Machine-learning estimates, not calculations

monoclinic ZrO2 in P2_1/c, Cl-Sn pair (Cl_i–Sn_Zr); ML-estimated DFT-HSE06; binding energy (positive if they attract) (Fermi level at the conduction band's bottom): 0.15 eV
β-Ga2O3 in C2/m, Mn interstitial migration, charge state +4; surrogate DFT-r2SCAN; migration barrier: 1.42 eV
2H-WS2 in P63/mmc, Y on W's site next to interstitial O; ML-predicted DFT-HSE06; binding energy (positive if they attract) (between neutral defects): 0.87 eV
rutile TiO2 in P4_2/mnm, H-La pair (H_i–La_Ti); ML-DFT-HSE06; binding energy (positive if they attract) (La_Ti(0) + H_i(+1) → La_Ti–H_i(+1)): 0.05 eV
wurtzite GaN in P6_3mc, O-C pair (O_i–C_i); ML-DFT-HSE06 (remark: shallow levels aren't counted); transition level above valence band (+1/0): 1.6 eV
ordered zinc-blende SiGe in F-43m, Bi interstitial migration, charge state +1; ML-predicted DFT-r2SCAN; migration barrier: 1.45 eV
cubic Sc2O3 in Ia-3, vacancy-Mg pair (V_O–Mg_Sc); surrogate DFT-HSE06; binding energy (positive if they attract) (Fermi level at the conduction band's bottom): -0.24 eV
HfZrO4 in Pc, W-Lu pair (W_Zr–Lu_Zr), compositionally ordered alloy; ML-estimated DFT-HSE06 (remark: shallow levels aren't counted); transition level above valence band (+1/0): 3.29 eV